ML-r2SCAN+rVV10 with HSE06 band edges gives P63/mmc NiSb(0001) on Cmc21 Si2N2O(110) (remark: this method failed a lab check) an n-SBH of 4.0 eV. ML-r2SCAN+rVV10 with HSE06 band edges predicts that Pt(110) on a NiF<sub>2</sub>(110) substrate (remark: this method failed a lab check) has an n-SBH of 3.0 eV.